Crystal	Space group	Functional	Vibrational free energy F_vib at T = 298 K [meV per atom]
Mn2Y2O7	Fd-3m	ML-r²SCAN+U	49
HgN2	Pa-3	ML-r2SCAN	14
NiB32As32	P-43m	ML-r2SCAN	59
Y9InSi16Ni14	Fm-3m	ML-r2SCAN	2